Within ML-r2SCAN+rVV10, Cs4Al2Te6S3 (Cmcm) is found to have a volume per atom of 38 Å3/atom.